Properties predicted by machine learning for materials that may not exist (not calculations)

Calculations on Cc Cu2SiSe3(010) on P6/mmm YSi2(11-20) with ML-r2SCAN+rVV10 (remark: this method failed a lab check) yield a work of separation of 1.00 J/m².
With ML-r²SCAN, we obtain for the HfC/InAlAs2 (110) contact an interface energy of 0.91 J/m².
Calculations on tetragonal CuSn4La2As3 (P-4m2) with ML-r²SCAN yield an estimated band gap of 0.00 eV.
Calculations on an Y (10-10) contact to 1L MoSSe (Se side down) with ML-r2SCAN+rVV10 yield a unrelaxed work of separation of 1.78 J/m².
Calculations on As and V on each other's sites in LiV2CuAs4O14 (P1) (charge: 0) with ML-r2SCAN+U yield an energy to exchange two nearby atoms of 1.28 eV.
With ML-r²SCAN, we obtain for the (3 1 0) monoclinic GaRu4Mo surface (C2/m) a work function of 4.77 eV.
With ML-r²SCAN, we obtain for trigonal IrVP2 (P-3m1) a formation energy of -0.70 eV per atom.
With ML-r2SCAN+rVV10, we obtain for triclinic C22H32ZnN12O10 (P-1) a hole mass of 11.6 m_e.
Calculations on Pnma Pt2Ge3(100) on I4/mmm TiGa3(001) with ML-r2SCAN+rVV10 (remark: this method failed a lab check) yield a work of separation of 2.96 J/m².
With ML-r²SCAN, we obtain for Hf2Au on Si(001), with segregated Se an interface energy of 0.32 J/m².
With an ML model of a learned potential, we obtain for amorphous As72Ta28 oxynitride with 24% N a density of 5.08 g/cm³.
With ML-r2SCAN+rVV10, we obtain for trigonal ZrTa2Te4Se2 (P3m1) a plasma frequency of 1.77 eV.